1. Ba3SrGa (space group P4_2/mnm): ML-r2SCAN imaginary dielectric function ε_2(633 nm) 8.3